1. barium metaniobate (space group P2₁/c): ML-r²SCAN isotope-pure κph at T = 300 K, averaged over directions (BTE, r2SCAN) 2.70 W m-1 K-1
2. Th3Zr6TaBO22 (space group P-1), B and Ta on each other's sites, charge: 0: ML-r²SCAN swap energy ΔE_swap for two nearby atoms 2.20 eV
3. film of a-Ca₀.₆Si₀.₄O₁.₀₂N₀.₂₅ on InSb: ML-r²SCAN with hybrid band edges (remark: a learned potential made the glass; this method failed a lab check) band offset CBM(Ca₀.₆Si₀.₄O₁.₀₂N₀.₂₅) − CBM(InSb) 3.34 eV
4. Ge₅H₁₁N₂S₅P (space group P-1): ML-HSE predicted band gap 2.86 eV